Surrogate-model predictions

α-Al2O3 in R-3c, Fe_Al-Li_Al complex by estimated HSE06 -> charge-conserving binding energy for Fe_Al(0) + Li_Al(-2) → Fe_Al–Li_Al(-2) 0.26 eV